Values estimated by a neural network for known or invented materials

When H in an interstitial position in Li2TaNbO4 [Pmma] is calculated with an ML model of the study of a defect (r2SCAN+rVV10, against HSE06's band edges) (remark: further charges may be stable), the defect formation energy at mid-gap under the most favorable growth conditions is 2.8 eV.
We ran an ML model of the study of a defect (r2SCAN+rVV10, against HSE06's band edges) on interstitial Br in Hg2CdTe3 [Cc] (remark: further charges may be stable) and found that its defect formation energy at mid-gap under the most favorable growth conditions is 1.6 eV.
We ran ML-r2SCAN with HSE06 band edges on a native S interstitial in germanium disulphide [Pbcn] (defect formation energy minimized over growth conditions) (remark: further charges may be stable) and found that its formation energy (EF = Eg/2) is 1.1 eV.
When Li in an interstitial position in silicon(IV) oxide [C222_1] (defect formation energy minimized over growth conditions) is calculated with ML-r2SCAN with HSE06 band edges (remark: further charges may be stable), the formation energy (EF = Eg/2) is -0.4 eV.